Machine-learning estimates, not calculations

formula; space group; case; theory; remark; result
cubic GaP; -; one Te atom in place of a host P atom next to the Nb_Ga substitutional defect; surrogate HSE06; shallow levels aren't counted; +3/+2 level, VBM-referenced 0.01 eV
hafnon, HfSiO4; -; nearest-neighbor pair of interstitial Be and Sr on the Si site; ML-HSE06; shallow levels aren't counted; transition level above valence band (+2/+1) 1.17 eV
α-Al2O3; -; first-neighbour pair formed by substitutional Te on the O site and S at a site normally held by O; surrogate HSE06; shallow levels aren't counted; +1/0 ionization level above the VBM 2.51 eV
β-Si3N4; -; B_Si-C_Si pair; estimated HSE06; shallow levels aren't counted; location of ε(+1/0) above the valence band edge 0.42 eV
C; Fd3̄m; pair made of a vanadium interstitial and a substitutional P impurity; ML-predicted hybrid DFT (HSE06); shallow levels aren't counted; charge-state transition level (+/0) referenced to the VBM 2.69 eV
bulk 2H-MoS2; -; B on the Mo sublattice with the Be_i defect as its nearest neighbour; ML-HSE06; shallow levels aren't counted; 0/-1 charge-state transition energy above the VBM 0.39 eV
4H-SiC; -; one Ti atom in place of a host Si atom paired with the Cu interstitial at nearest-neighbour distance; ML-HSE06; shallow levels aren't counted; transition level above valence band (+1/0) 2.4 eV
monoclinic HfO2; P21/c; extra Be atom between lattice sites and the N-on-O substitution side by side; ML-estimated HSE06; shallow levels aren't counted; ε(+4/+1) − E_V 1.02 eV